Estimated by a model fitted to DFT

ML-estimated HSE06 gives Re on Ga's site next to Ti on Ga's site in β-Ga2O3 [C2/m] a complex binding energy for Re_Ga^{•} + Ti_Ga^{×} -> (Re_Ga-Ti_Ga)^{•} (energy released on pairing) of 0.12 eV.

surrogate HSE06 predicts that the carbon–boron complex (C_i–B_Ca) in cubic CaF2 has a complex binding energy for B_Ca′ + C_i′ -> (B_Ca-C_i)′′ (energy released on pairing) of 2.15 eV.

ML-estimated HSE06 gives the lutetium–lithium complex (LuY–LiY) in cubic Y2O3 [Ia-3, #206] (remark: shallow levels aren't counted) a charge-state transition level (2+/+) referenced to the VBM of 0.37 eV.

ML-predicted HSE06 predicts that the silicon–oxygen complex (SiHf–OHf) in monoclinic HfO2 [P2_1/c, #14] has a complex binding energy for O_Hf′′′ + Si_Hf^{×} -> (O_Hf-Si_Hf)′′′ (energy released on pairing) of 0.99 eV.